Estimates for ideal, clean interfaces

{"formula": "Nb3S4 (10-10) [P6_3/m]/CuInO2 (11-20) [R-3m] stack", "xc": "ML-r2SCAN+rVV10", "remark": "this method failed a lab check: work of separation", "work of separation [J/m²]": 1.6}
{"formula": "Sb2Te (0001) [P-3m1]/Co3O4 (111) [Fd-3m] stack", "xc": "ML-r2SCAN+rVV10", "remark": "this method failed a lab check: work of separation", "work of separation [J/m²]": 1.1}
{"formula": "Ru7B3 (10-10) [P6_3mc]/Pt (111) [Fm-3m] stack", "xc": "ML-r2SCAN+rVV10", "work of separation [J/m²]": 4.2}
{"formula": "GaAs (110) [F-43m]/SrN2O6 (110) [Pa-3] stack", "xc": "ML-r2SCAN+rVV10", "work of separation [J/m²]": 0.3}
{"formula": "CuAl (001) [C2/m]/LiCoO2 (10-14) [R-3m] stack", "xc": "ML-r2SCAN+rVV10", "remark": "this method failed a lab check: work of separation", "work of separation [J/m²]": 2.8}
{"formula": "YSi (111) [Cmcm]/NaBr (110) [Fm-3m] stack", "xc": "ML-r2SCAN+rVV10", "remark": "this method failed a lab check: work of separation", "work of separation [J/m²]": 0.5}
{"formula": "YGa2 (11-20) [P6/mmm]/TiC (100) [Fm-3m] stack", "xc": "ML-r2SCAN+rVV10", "work of separation [J/m²]": 2.1}
{"formula": "Co2MnSi (111) [Fm-3m]/PbI2 (0001) [P6_3mc] stack", "xc": "ML-r2SCAN+rVV10", "remark": "this method failed a lab check: work of separation", "work of separation [J/m²]": 0.9}